{"formula": "Ta", "sg": "Im-3m", "case": "scandium dissolved at low concentration", "xc": "ML-r²SCAN", "heat of solution with respect to the pure elemental solute [eV]": 0.85}
{"formula": "amorphous Si63Zr23As14 oxide", "xc": "ML-r²SCAN+rVV10", "remark": "a learned potential made the glass", "gravimetric density [g/cc]": 3.06}